Machine-learning estimates for real and hypothetical materials (not calculations):

| formula | space group | system | method | remark | result |
|---|---|---|---|---|---|
| CuInSe2 | I-42d | Cu vacancy (V_Cu) diffusion, ion charge: 1, path: the easiest | ML-r2SCAN on a learned potential's paths | - | migration barrier 1.1 eV |
| ML PdSe2 supported on Pd(100) | - | - | ML-r2SCAN+rVV10 | - | unrelaxed work of separation 1.9 J/m² |
| film of Be3Sr on a-ZrO2 | - | - | ML-r2SCAN | a learned potential made the glass; this method failed a lab check | effective work function 3.5 eV |
| As2Te2S | C2/m | - | ML-r2SCAN+rVV10 | without LO-TO splitting | highest zone-center phonon frequency 312 cm⁻¹ |
| Al3Sc(111) on CrB-structured TaB(111) | - | - | ML-r2SCAN+rVV10 | this method failed a lab check | work of separation 3.4 J/m² |
| CsSi3BP4 | C2/m | - | ML-r2SCAN | - | static dielectric constant 8 |
| a-SiO2/(Mg,Y)O_x/a-HfO2 (Mg:Y = 75:25 in the interlayer) | - | - | ML-r2SCAN | a learned potential made the glass; this method failed a lab check; the HfO2 is largely crystalline | threshold shift -0.37 V |
| ML MoSe2 supported on TaC(100) | - | - | ML-r2SCAN+rVV10 | - | unrelaxed work of separation 0.7 J/m² |
| Pt(001) on V-ended aluminium diboride-structured VB2(0001) | - | - | ML-r2SCAN+rVV10 | this method failed a lab check | work of separation 6.1 J/m² |
| BaPd2SbGa | I4/mmm | - | ML-r2SCAN | - | shear modulus 24 GPa |
| a-(SiO2)0.889(Ta2O5)0.111 | - | - | an ML model of a learned potential | - | density 3.2 g/cm³ |
| Rb5PbSe2Br6Cl9 | I4/mmm | - | ML-r2SCAN+rVV10 | - | predicted band gap 2.0 eV |
| amorphous Hf80Ti16Ni4 oxide | - | - | ML-r2SCAN+rVV10 | a learned potential made the glass | density 8.6 g/cm³ |
| Sc4Zn3Co | P4/mmm | - | ML-r2SCAN | - | plasma frequency 3.9 eV |
| (010)-oriented ZnCaGe2N4 surface | Pmn21 | - | ML-r2SCAN | - | ionization potential 4.1 eV |
| amorphous C51H20Si16N13 at 2.505 g/cm³ | - | - | ML-r2SCAN+rVV10 | a learned potential made the glass | formation energy 0.0 eV/atom |
| VMoBi4 | Cm | - | ML-r2SCAN | - | predicted band gap 0.0 eV |
| a-Si0.76Al0.24O0.327N1.035 | - | - | ML-r2SCAN+rVV10 | a learned potential made the glass | formation energy -1.5 eV/atom |
| a-Ga37B48S6H9 (at.%, 2.171 g/cc) | - | - | ML-r2SCAN | a learned potential made the glass | static dielectric constant 16 |
| ML antimonene supported on Co(10-10) | - | - | ML-r2SCAN+rVV10 with HSE06 band edges | this method failed a lab check | electron barrier 0.9 eV |
| (201)-oriented Mn2Ni5La surface | Pbam | - | ML-r2SCAN | - | work function 3.7 eV |
| CuNi(SO4)2 | P21/c | - | ML-r2SCAN+U | - | bulk modulus 75 GPa |
| Si2ON2 | Cmc21 | C on N's site | ML-r2SCAN with HSE06 band edges | further charges may be stable | transition level above valence band (0/-1) 2.7 eV |
| film of MoSb on a-SiO2 | - | - | ML-r2SCAN | a learned potential made the glass; this method failed a lab check | effective work function 4.4 eV |